Estimates, from a fitted model

# ML-estimated Young's modulus [GPa]; ML-estimated melting temperature [K]; ML-estimated polycrystalline bulk modulus [GPa]; ML-estimated heat conductivity [W m⁻¹ K⁻¹]
Ta0.2805Nb0.0495Fe0.45Al0.22, 288 1833 205 10.0
Fe2S3, 95 1193 62 5.1
Co3GaN, 239 1370 216 15.8
I2O7, 58 465 28.2 5.6
FeNbV, 218 1740 208 17.5
TcRbSe4, 19.6 873 15.7 1.07
Nb0.3Co2.7, 227 1599 187 33.4
Hf0.65W0.35C, 481 3541 292 20.7